Estimates only: a machine-learned model predicted what each named method would give, and no value below is a calculation or measurement. Some random noise has been added.

Modelling a complex of an interstitial manganese atom and an oxygen vacancy defect in sinoite (Si₂N₂O) with estimated HSE06, one finds that the binding energy (positive if they attract) (between neutral defects) is 2.64 eV.
Our estimated HSE06 estimate of the binding energy (drop in energy from two distant neutral defects to one neutral pair) for the Pd adatom immediately neighbouring an adsorbed Pd atom in 1L-WS2 is 1.65 eV.
The estimated r²SCAN dopant segregation energy for an extra Cl atom between lattice sites at the buried interface of YRh2-covered SiGe(001) (remark: an idealized interface) is about -2.91 eV.
The table lists the estimated r²SCAN segregation energy (energy change on moving the dopant from inside the semiconductor to its most stable interface site) for Ge substituting for Si at the interface between Sb and Si(110) (remark: an idealized interface) as about -0.1 eV.
